Machine-learning estimates, not calculations

When tetragonal TaAs(001) grown on cubic La(100) is calculated with ML-r2SCAN+rVV10, the work of separation per unit area is 3.4 J m-2.
When cubic SrPd₂(111) grown on rock-salt MgO(100) is calculated with ML-r2SCAN+rVV10 (remark: this method failed a lab check: work of separation), the work of separation per unit area is 0.7 J m-2.
We ran ML-r2SCAN+rVV10 on D022 NbGa₃(001) grown on cubic Cu₃Au(111) and found that its work of separation per unit area is 2.8 J m-2.
When the Sr(111)/tetragonal zirconia-type ZrO₂(001) interface is calculated with ML-r2SCAN+rVV10 (remark: this method failed a lab check: a work of adhesion's change between two substrates), the interface separation energy is 1.4 J m-2.
We ran ML-r2SCAN+rVV10 on orthorhombic FeAl₆(001) grown on trigonal Li₂CeP₂(0001) (remark: this method failed a lab check: work of separation) and found that its work of separation per unit area is 1.2 J m-2.
When P63/mmc Cd(0001) on Pm-3m BaNbO3(100) is calculated with ML-r2SCAN+rVV10, the work of separation per unit area is 1 J m-2.
We ran ML-r2SCAN+rVV10 on R-3 MgPdF6(01-12) on Pmc21 AlGaN2(100) [wurtzite (11-20)] and found that its work of separation per unit area is 2.5 J m-2.
We ran ML-r2SCAN+rVV10 on P63mc AlN(10-10) on R-3m AgScO2(01-12) and found that its work of separation per unit area is 1.6 J m-2.
We ran ML-r2SCAN+rVV10 on cubic YP(100) grown on orthorhombic Sr₃P₄(110) (remark: this method failed a lab check: work of separation) and found that its work of separation per unit area is 0.8 J m-2.
We ran ML-r2SCAN+rVV10 on tetragonal BaCu₂O₂(100) grown on cubic ZnFe₂O₄(111) and found that its work of separation per unit area is 1.3 J m-2.
When cubic CsBr(100) grown on rhombohedral RbIO₃(11-20) is calculated with ML-r2SCAN+rVV10, the work of separation per unit area is 0.3 J m-2.
We ran ML-r2SCAN+rVV10 on cubic TiN(100) grown on cubic YZn(100) and found that its work of separation per unit area is 1.9 J m-2.